These calculated values have been blurred a little, so none is exact

Task: estimate the approximate HSE06 result for a complex of Sn substituting for In and a V_In vacancy in bixbyite In2O3.
Answer: binding energy associated with Sn_In(+1) + v_In(-3) → Sn_In–v_In(-2) 1.12 eV

Q: What does approximate HSE06 give for a N_C substitution beside B on the C site in 4H-SiC?
A: The transition level below conduction band (+1/0) is 3.19 eV.

Task: estimate the approximate HSE06 result for the La-on-Hf substitution paired with the Ti_Hf substitutional defect at nearest-neighbour distance in hafnon, HfSiO4.
Answer: +2/+1 level, VBM-referenced 0.24 eV

Task: estimate the approximate HSE06 result for La substituting for Sr next to the O vacancy in tetragonal SrTiO3 in I4/mcm (remark: sensitive to the host's soft mode; the perfect host can distort, which the reference lacks).
Answer: binding energy with pair and constituents neutral -0.26 eV

Q: What does approximate HSE06 give for the nearest-neighbour pair of O at a site normally held by N and N on the O sublattice in sinoite (Si2N2O)?
A: The (0/-2) level measured from the valence band maximum is 4.88 eV.

Q: What does approximate HSE06 give for Mg in place of one Al atom paired with a N atom occupying an O site in theta-Al2O3?
A: The stabilization energy of the pair in Mg_Al(-1) + N_O(0) → Mg_Al–N_O(-1) is 0.14 eV.

Q: What does approximate HSE06 give for a single Pt atom replacing Si adjacent to the Bi_Si substitutional defect in Si-I (remark: at or just beyond a band edge in HSE06)?
A: The transition level below conduction band (+2/+1) is 1.35 eV.

Q: What does approximate HSE06 give for a nearest-neighbor pair of Y replacing a Hf atom and Ta on the Hf site in monoclinic HfO2 in P21/c?
A: The transition level above valence band (+1/0) is 0.62 eV.